A fitted model's guesses for real and hypothetical materials

At the ML-r2SCAN+rVV10 and r2SCAN level, CaZnTeSe (Cc, no. 9) shows an elastic modulus c11 of 60 GPa. According to ML-DFT (r2SCAN), Y2Cu3AgGa4 (P-4m2, no. 115) has an elastic modulus c11 of 151 GPa. According to ML-DFT (r2SCAN), KNa2AuO2 (Pnnm) has an elastic modulus c11 of 70 GPa. At the ML-DFT (r2SCAN) level, Ca2ZrCu3 (P2/m, no. 10) shows an elastic modulus c11 of 87 GPa. According to ML-DFT (r2SCAN), BaMg4Sc4NiRh2 (Pmm2) has an elastic modulus c11 of 82 GPa. According to ML-DFT (r2SCAN), Eu3Lu3MgTe4S4 (Fm-3m, no. 225) has an elastic modulus c11 of 110 GPa. According to ML-DFT (r2SCAN), HfZn2Ga3 (Cmmm) has an elastic modulus c11 of 177 GPa. At the ML-DFT (r2SCAN) level, ZrAuNiZn (F-43m, no. 216) shows an elastic modulus c11 of 165 GPa.